Estimates, from a fitted model

For each compound: ML-estimated Debye temperature [kelvin]; ML-estimated enthalpy of formation [eV/atom]; ML-estimated modulus of compression [GPa]; ML-estimated volume per atom [Å³]
Pt3ZnN = 214 -0.13 210 13.35
AgSbO2 = 208 -1.0 42 16.15
Cu3Se2Br2O6 = 237 -0.76 31 16.44
Sc3Fe5O12 = 606 -2.5 180 11.02
CaMgPd = 261 -0.58 55 22.5
Nd0.9La0.1Cu0.4Se2 = 246 -1.7 68 23.7
SmOsGe = 275 -0.60 120 19.60
Lu(Ga3Ru)4 = 330 -0.41 120 16.42
CaPtSb = 243 -1.0 90 22.5
ZrRu2Mo = 330 -0.27 220 15.85
La0.9Lu0.1Cu0.4Te2 = 209 -1.4 53 29.6
PrB2Ir = 346 -0.67 180 13.89
cobalt(III) bromide = 147 -0.59 15 26.4
CeCu2Mn2 = 239 -0.12 72 17.82
Mg3AlEu2 = 242 -0.22 33 28.3
Li4Si (I4/mmm) = 498 -0.23 28 15.98
Hg0.02Zn0.98Te = 222 -0.58 50 28.2
LaAlPd = 227 -0.8 79 21.9
Li3H6Ir = 418 -0.46 38 8.72
Sr3Nb2ZnO9 (P-3m1) = 403 -3.0 140 12.86
NiNMnIn = 318 -0.22 110 12.97
V0.47Nb0.53 = 301 -0.04 150 16.14
YAsPt = 264 -1.3 120 19.89
Co5Ni3Sn4 = 342 -0.14 160 13.89